| Formula | Symmetry | System | Functional | Remark | ε(-1/0) − E$_v$ [eV] |
|---|---|---|---|---|---|
| Mg$_{49}$Ge$_{17}$Bi$_6$Sb$_4$ | F$\bar{4}$3m, no. 216 | magnesium on the bismuth site (Mg$_\text{Bi}$) | ML-r²SCAN with HSE06 band edges | further charges may be stable | 0.38 |
| Mg2SnSiAs4 | I-4 | V on Sn's site | ML-r²SCAN+rVV10 with HSE06 band edges | further charges may be stable | 0.81 |
| CaGeN$_2$ | P2$_1$2$_1$2$_1$, no. 19 | nitrogen monovacancy (V$_\text{N}$) | ML-HSE06 | further charges may be stable | 2.68 |
| Rb$_2$S$_2$ | P$\bar{6}$2m, no. 189 | magnesium on the sulfur site (Mg$_\text{S}$) | ML-DD-RSH-CAM | further charges may be stable | 3.66 |
| cubic Rb2PtCl6 | Fm-3m | hafnium on the chlorine site (Hf_Cl) | ML-HSE06 | further charges may be stable | 3.10 |
| Si7ZrO16 | P-1 | N on O's site | ML-r²SCAN with HSE06 band edges | further charges may be stable | 2.89 |
| BaCO3 | R-3c | Li on Ba's site | ML-DD-RSH-CAM | further charges may be stable | 2.37 |
| Rh$_2$Ge$_3$Se$_3$ | R$\bar{3}$, no. 148 | arsenic on the selenium site (As$_\text{Se}$) | ML-r²SCAN with HSE06 band edges | further charges may be stable | 0.00 |